Surrogate-model predictions

[estimated HSE06 hybrid DFT] monoclinic hafnium oxide (P21/c), Mn_Hf-In_Hf complex: binding energy (positive if they attract) (In_Hf(-1) + Mn_Hf(+1) → In_Hf–Mn_Hf(0)) = 0.4 eV